{"compound": "film of Mg0.7Ta0.3O1.45 on 4H-SiC", "method": "ML-r²SCAN with hybrid band edges", "remark": "a learned potential made the glass; this method failed a lab check", "conduction band offset (barrier for electrons) [eV]": 0.51}